A fitted model's guesses for known or invented materials (not simulated directly)

ML-r2SCAN+rVV10 predicts that BaCu₂SnSeTe₃ (space group P1, #1) (at T = 300 K) has a tunnelling percent of conductivity of 12.5.
ML-r2SCAN+rVV10 gives In₇Te₁₀ (space group R32, #155) (at T = 300 K) a tunnelling percent of conductivity of 16.0.
ML-r²SCAN gives BaF₂ (barium fluoride) (space group Fm3̄m, #225) (at T = 300 K) a tunnelling percent of conductivity of 2.1.
ML-r²SCAN gives Sr₂InAlO₅ (space group P2₁/m, #11) (at T = 300 K) a tunnelling percent of conductivity of 13.2.
ML-r²SCAN gives Ca₂HfO₄ (space group Pbam, #55) (at T = 300 K) a tunnelling percent of conductivity of 4.4.
ML-r2SCAN+rVV10 predicts that Ca2SnS2O (space group Pccm) (at 300 K) has a tunnelling percent of conductivity of 10.0.
ML-r²SCAN predicts that LaSb3S6 (space group Pc) (at 300 K) has a tunnelling percent of conductivity of 30.8.
ML-r²SCAN predicts that Ca₂BeN₂ (space group P2₁/c, #14) (at T = 300 K) has a tunnelling percent of conductivity of 6.9.
ML-r²SCAN gives BaPdO₃ (space group P2₁/m, #11) (at T = 300 K) a tunnelling percent of conductivity of 3.1.
ML-r²SCAN gives CaSrSe2 (space group R-3m) (at 300 K) a tunnelling percent of conductivity of 1.0.
ML-r2SCAN+rVV10 gives NbSe₂Br₂ (space group C2/m, #12) (at T = 300 K) a tunnelling percent of conductivity of 2.3.
ML-r²SCAN predicts that NaPrSe₂O₈ (space group P4/nnc, #126) (at T = 300 K) has a tunnelling percent of conductivity of 21.7.
ML-r²SCAN predicts that boyleite (ZnSO₄·4H₂O) (at T = 300 K) has a tunnelling percent of conductivity of 33.8.
ML-r2SCAN+rVV10 predicts that K2MgZn2Se4 (space group C2/m) (at 300 K) has a tunnelling percent of conductivity of 23.4.
ML-r²SCAN predicts that PbCuF₄ (space group I4/mcm, #140) (at T = 300 K) has a tunnelling percent of conductivity of 32.3.
ML-r²SCAN gives AgCdGaS₃ (space group Cm, #8) (at T = 300 K) a tunnelling percent of conductivity of 7.4.
ML-r²SCAN predicts that In4B6O15 (space group P-4m2) (at 300 K) has a tunnelling percent of conductivity of 12.4.
ML-r²SCAN predicts that K₁₂Ga₂Mo₈O₂₉ (space group P1̄, #2) (at T = 300 K) has a tunnelling percent of conductivity of 40.9.
ML-r²SCAN predicts that CdWS₄ (space group Pmn2₁, #31) (at T = 300 K) has a tunnelling percent of conductivity of 3.1.
ML-r²SCAN gives LaIn3Se6 (space group P21/m) (at 300 K) a tunnelling percent of conductivity of 29.1.
ML-r²SCAN gives BaHf₄N₆ (space group Cmcm, #63) (at T = 300 K) a tunnelling percent of conductivity of 4.3.
ML-r2SCAN+U gives NiTeSe₂ (space group P1, #1) (at T = 300 K) a tunnelling percent of conductivity of 8.1.
ML-r²SCAN predicts that ZnF₂ (zinc fluoride) (space group P4₂/mnm, #136) (at T = 300 K) has a tunnelling percent of conductivity of 6.3.
ML-r2SCAN+rVV10 gives MgBeTe₂ (space group Pmc2₁, #26) (at T = 300 K) a tunnelling percent of conductivity of 0.3.
ML-r²SCAN gives CsWF₄ (space group C2/m, #12) (at T = 300 K) a tunnelling percent of conductivity of 21.1.
ML-r2SCAN+rVV10 predicts that Ag2MgSnTe4 (space group I-4) (at 300 K) has a tunnelling percent of conductivity of 8.3.
ML-r²SCAN predicts that ErSF (space group P4/nmm, #129) (at T = 300 K) has a tunnelling percent of conductivity of 4.2.
ML-r²SCAN predicts that SrCu₂(TeO₃)₂Br₂ (space group P2₁, #4) (at T = 300 K) has a tunnelling percent of conductivity of 20.0.
ML-r2SCAN+U predicts that CuSnO3 (space group I4122) (at 300 K) has a tunnelling percent of conductivity of 3.0.
ML-r²SCAN predicts that LaLu7Pb2O15 (space group I212121) (at 300 K) has a tunnelling percent of conductivity of 15.2.
ML-r2SCAN+U predicts that AgCoFeF₆ (space group P3̄1c, #163) (at T = 300 K) has a tunnelling percent of conductivity of 22.2.